Estimates, from a fitted model

Columns: ML-estimated Poisson ratio; ML-estimated thermal conductivity [W/(m K)]
Sn$_{0.9}$Ru$_{0.1}$O$_2$ 0.30, 27.0
CeCu2.2Si0.53Ge1.47 0.26, 14.6
Ag$_5$Si 0.36, 54
Cs$_2$MgI$_4$ 0.30, 0.433
Ba5Sn9 0.27, 1.14
GeC$_{1.017}$V$_{0.0038}$Zr$_{0.0152}$ 0.18, 170
Zn$_{0.2}$Ca$_{0.8}$ 0.30, 64
Ge$_{0.04}$Al$_{0.76}$Zn$_{6.32}$Mo$_{0.88}$ 0.29, 20.0
SmPSe4 0.28, 1.38
F2 (space group P63/mmc) 0.27, 2.47
Ag$_2$C$_6$ 0.31, 15.0
Hf$_{0.981}$Se$_{0.5}$Te$_{1.5}$ 0.21, 2.36
CsC$_2$SN$_2$ 0.33, 1.40
YHo2AsO7 0.29, 2.06
cubic TbCoIr (space group Fm-3m, #225) 0.33, 7.6
Sr$_3$Fe(CN)$_3$ 0.31, 2.47
monoclinic Cs$_3$BSb$_2$ (space group C2/c, #15) 0.30, 0.83
cubic MnHgCu$_2$ (space group Fm-3m, #225) 0.36, 37.9
K$_2$Ce$_4$Ga$_4$Si$_4$O$_{23}$ 0.30, 3.37
europium hafnate 0.27, 2.76
CNb$_2$ 0.29, 37.6
Dy$_{2.96}$As$_{0.04}$Ga$_5$O$_{12}$ 0.28, 6.4
Nd0.23Ho2.77TaO7 0.26, 1.15
Ba$_{0.92}$Ni$_4$Sb$_{6.18}$Sn$_{5.82}$ 0.27, 16.7